Properties predicted by machine learning for possibly hypothetical materials.

With an ML model of a dielectric-dependent hybrid + spin-orbit coupling, we obtain for the β-Al₀.₂₅In₀.₂₅Ga₁.₅O₃/β-(Al₀.₆₂₅Ga₀.₃₇₅)₂O₃ heterojunction, strained to β-Al₀.₅Ga₁.₅O₃ (010) (remark: this method failed a lab check) a ΔEc (β-Al₁.₂₅Ga₀.₇₅O₃ relative to β-Al₀.₂₅In₀.₂₅Ga₁.₅O₃) of 1.37 eV. Calculations on the Ru(Sr) alloy at 800 K with ML-DFT-r2SCAN yield a GB segregation free energy of -1.65 eV. With ML-DFT-r2SCAN, we obtain for HfPbSr₂O₆ [P2₁/c] a r2SCAN-calculated ε_inf of 4.49. Calculations on a film of cubic ZnGa₂O₄ (111) on tetragonal ZrO₂ (101) with ML-r2SCAN+rVV10 with HSE06 band edges yield a ΔEv (ZnGa₂O₄ relative to ZrO₂) of 0.86 eV. Calculations on Au₂CuGa₆Zn₆Mg₅ [I4/mmm] with ML-DFT-r2SCAN yield an unscreened plasma frequency of 6.50 eV. Calculations on amorphous As18Si7S56Te19 with ML-DFT-HSE06 (remark: a learned potential made the glass) yield an estimated gap without tail states of 2.15 eV. With ML-r2SCAN+U, we obtain for WSn₄V₂ScO₁₂ [R3̄m] (for T = 300 K) a κL (isotopically pure) of 2.83 W/mK. Calculations on the (412) NiScSi surface [P2₁3] with ML-DFT-r2SCAN yield a surface formation energy of 1.79 J/m².